Surrogate-model predictions

* Pm-3n Mo3Ge(100) on Pnma LaBO3(101): ML-predicted r²SCAN+rVV10 (remark: this method failed a lab check: work of separation) work of separation 1.54 J/m²
* rhombohedral CuAlO2(01-12) covered by tetragonal BaWO4(001): ML-predicted r²SCAN+rVV10 work of separation 0.96 J/m²
* Im-3m Cr(100) on Fm-3m HoS(100): ML-predicted r²SCAN+rVV10 work of separation 1.64 J/m²
* cubic NbN(100) covered by orthorhombic FeAl3Si2(001): ML-predicted r²SCAN+rVV10 work of separation 2.47 J/m²
* trigonal La2O3(01-11) covered by orthorhombic Sr3P4(010): ML-predicted r²SCAN+rVV10 work of separation 0.77 J/m²
* orthorhombic Y3Ge5(010) covered by cubic HoRh(110): ML-predicted r²SCAN+rVV10 work of separation 2.24 J/m²
* cubic InAs(100) covered by cubic TiC(100): ML-predicted r²SCAN+rVV10 (remark: this method failed a lab check: work of separation) work of separation 1.06 J/m²
* P63/mmc Ta4AlC3(0001) on I4/mmm In(101): ML-predicted r²SCAN+rVV10 work of separation 3.09 J/m²
* orthorhombic Cr3C2(001) covered by orthorhombic V2B3(010): ML-predicted r²SCAN+rVV10 work of separation 4.86 J/m²
* cubic Ca2Ta2O7(110) covered by hexagonal NiAs(10-10): ML-predicted r²SCAN+rVV10 (remark: this method failed a lab check: work of separation) work of separation 0.46 J/m²
* trigonal Hf2N2S(0001) covered by cubic HfIr3(111): ML-predicted r²SCAN+rVV10 (remark: this method failed a lab check: work of separation) work of separation 2.68 J/m²
* rhombohedral PtCoO2(0001) covered by cubic ScB12(110): ML-predicted r²SCAN+rVV10 work of separation 5.8 J/m²
* hexagonal Ru(10-11) covered by cubic ZrC(100): ML-predicted r²SCAN+rVV10 work of separation 3.61 J/m²
* orthorhombic MgB4(100) covered by cubic GeTe(111): ML-predicted r²SCAN+rVV10 work of separation 0.89 J/m²
* P63/mmc Mo2GaC(0001) on Fm-3m Li3Sb(111): ML-predicted r²SCAN+rVV10 (remark: this method failed a lab check: work of separation) work of separation 2 J/m²
* tetragonal Nb4N5(100) covered by tetragonal Mo2N(001): ML-predicted r²SCAN+rVV10 work of separation 2.42 J/m²
* tetragonal ZnSiAs2(101) covered by rhombohedral PdCoO2(01-12): ML-predicted r²SCAN+rVV10 (remark: this method failed a lab check: work of separation) work of separation 0.72 J/m²
* R-3m MgAl2Se4(0001) on Fm-3m Rb2PtCl6(111): ML-predicted r²SCAN+rVV10 work of separation 0.23 J/m²
* rhombohedral KLaTe2(0001) covered by cubic ZrO2(111): ML-predicted r²SCAN+rVV10 work of separation 0.24 J/m²
* cubic AlAs(110) covered by cubic AgBr(110): ML-predicted r²SCAN+rVV10 work of separation 1.13 J/m²
* Pbam Y4C5(010) on P63mc ZnO(0001)A: ML-predicted r²SCAN+rVV10 (remark: this method failed a lab check: work of separation) work of separation 3.14 J/m²
* R-3m AgScO2(01-12) on F-43m GaSb(110): ML-predicted r²SCAN+rVV10 work of separation 0.51 J/m²
* orthorhombic Ag3Sn(001) covered by orthorhombic Nb3B4(001): ML-predicted r²SCAN+rVV10 work of separation 3.06 J/m²
* tetragonal MgH2(100) covered by cubic ScNiBi(110): ML-predicted r²SCAN+rVV10 work of separation 1.31 J/m²